ML estimates for real and hypothetical materials (not simulated directly).

[an ML model of a dielectric-dependent hybrid + SOC] BiScO3/KxNa1−xSbO3 (x = 0.5) heterostructure, strained to KTa0.5Sb0.5O3 (001) (remark: this method failed a lab check): electron barrier from the first layer into the second = -2.7 eV
[an ML model of a dielectric-dependent hybrid + SOC] BaTiO3/LaScO3 heterostructure, strained to Sr0.5Ca0.5HfO3 (001) (remark: this method failed a lab check): electron barrier from the first layer into the second = 2.8 eV